| Compound | Method | Remark | E [GPa] |
|---|---|---|---|
| glassy Ti0.84B0.16O1.568N0.234 | ML-r2SCAN+rVV10 | a learned potential made the glass | 128 |
| glassy Hf0.58W0.42O1.473N0.631 | ML-r2SCAN+rVV10 | a learned potential made the glass | 119 |
| glassy (La2O3)0.336(Lu2O3)0.274(Al2O3)0.159(HfO2)0.23 | ML-r2SCAN+rVV10 | a learned potential made the glass | 102 |
| glassy (Ta2O5)0.518(Al2O3)0.268(PbO)0.214 | ML-r2SCAN+rVV10 | a learned potential made the glass | 84 |
| melt-quenched amorphous Nb44Y36Zr20 | ML-r2SCAN | a learned potential made the glass; the modulus is about 15% above a fully relaxed glass's | 54 |
| glassy (Ta2O5)0.449(SiO2)0.478(TeO2)0.072 | ML-r2SCAN+rVV10 | a learned potential made the glass | 77 |
| glassy Ta0.6Mg0.18Ca0.13Si0.09O1.573N0.278 | ML-r2SCAN+rVV10 | a learned potential made the glass | 105 |
| glassy (ZrO2)0.529(Na2O)0.25(B2O3)0.221 | ML-r2SCAN+rVV10 | a learned potential made the glass | 67 |